# A fitted model's guesses for possibly hypothetical materials (not calculations)

the Cr4O11(100) surface (space group Pnma) was studied in ML-r²SCAN, where its surface energy equals 0.20 J/m².

Within ML-r²SCAN, amorphous Sn–Si–Zn–O (19.1 at.% Sn, 12.6 at.% Si, 2.4 at.% Zn and 65.9 at.% O) (remark: a learned potential made the glass) is found to have a static dielectric constant of 9.8.

Within ML-r²SCAN, Sr12Ga3Fe9Au4 (space group I4/mmm) is found to have a shear modulus of 18.5 GPa.

Within ML-rev-vdW-DF2, As4Bi3O (space group P-31m) is found to have a formation energy of -0.16 eV per atom.